Estimates from a network trained on simulations (not calculations)

At the ML-r2SCAN+rVV10 level, a neutral Mg vacancy in Cs2Mg3GeAs4 (C222) (Mg-rich) shows a formation energy of 3.11 eV.

At the ML-r2SCAN+rVV10 with HSE06 band edges level, Ta2C(10-10) deposited on SnF3(110) (remark: this method failed a lab check) shows an electron barrier of 1.25 eV.

According to ML-HSE06 + SOC, a Cd0.3125Mg0.6875S0.5625Te0.4375/Zn0.5Mg0.5Te heterostructure grown on GaAs(001) (remark: this method failed a lab check) has an electron barrier from the first layer into the second of 0.37 eV.

According to ML-r2SCAN+rVV10, an isolated Sn solute atom in rhombohedral Bi (bismuth) (R-3m) has a heat of solution from its element of 0.24 eV.

According to ML-HSE06 with spin-orbit coupling, orthorhombic Au6BaBi2 (Immm) has a predicted band gap of 0.00 eV.

At the ML-PBEsol + SOC level, orthorhombic Hf2In3Ti3 (Immm) shows a phonon-limited resistivity at 300 K of 83 μΩ cm.

At the ML-r2SCAN+rVV10 level, amorphous Sb28Sn16Ge8Se48 (remark: a learned potential made the glass) shows a formation energy of -0.18 eV/atom.

At the ML-r2SCAN+rVV10 level, In(001) on Sr2Nb5S9(001) [P4/mmm] (remark: this method failed a lab check) shows a work of separation of 0.71 J/m².